Neural-network predictions.

Calculations on triclinic Ni₁₉Si₁₂O₄₈ [P-1] with ML-r2SCAN meta-GGA yield a bulk modulus K of 143 GPa.

With ML-r2SCAN meta-GGA, we obtain for Ag47InS24 [Amm2] a bulk modulus K of 49.6 GPa.

Calculations on hexagonal Ag₃₂V₂Hf₇Al₂C₂₆ [P6₃/mmc] with ML-r2SCAN meta-GGA yield a bulk modulus K of 138 GPa.

Calculations on orthorhombic IrMgY₆ [Cmmm] with ML-r2SCAN meta-GGA yield a bulk modulus K of 48.0 GPa.